Estimated by a model fitted to DFT

At the estimated r2SCAN+rVV10 level, Pm-3n Nb3Pt(100) on Pm-3m LaPd3(111) shows a work of separation (WoS) of 3.39 J m-2.